Estimated by a model fitted to DFT

formula & case & functional & long-range migration barrier [eV] \\
\hline
SiC & Nb on interstitial sites [+2], 3C & ML-r2SCAN & 2.21 \\